Machine-learning estimates for possibly hypothetical materials

When a crystalline CrNb/Al2O3 stack, with 7 O/nm² at the interface is calculated with ML-r2SCAN (remark: a learned potential made the glass; this method failed a lab check), the effective work function is 4.5 eV.